Surrogate-model predictions

formula & case & method & binding energy (positive if they attract) (Ni_Si(0) + Si_i(0) → Ni_Si–Si_i(0)) [eV] \\
\hline
silicon & Ni on Si's site next to interstitial Si & estimated HSE06 & 2.5 \\